Surrogate-model predictions

formula & theory & work of separation [J/m²] \\
\hline
I-42d AgAlTe2(110) on F-43m AlSb(110) & estimated r2SCAN+rVV10 & 1.13 \\
Pm-3m Ti3AlC(110) on Fm-3m HoTe(100) & estimated r2SCAN+rVV10 & 2.28 \\